Estimates for ideal, clean interfaces

[estimated r2SCAN+rVV10] cubic Fe(100)/hexagonal NdGa2(10-11): work of separation = 3.12 J/m²
[estimated r2SCAN+rVV10] orthorhombic SrZnO2(001)/orthorhombic BaSiO3(001): work of separation = 1.33 J/m²
[estimated r2SCAN+rVV10] bcc Li(100)/cubic FeSi(100) (remark: this method failed a lab check: work of separation): work of separation = 2.26 J/m²
[estimated r2SCAN+rVV10] rhombohedral CuInO2(01-12)/cubic LuNiSb(110): work of separation = 1.99 J/m²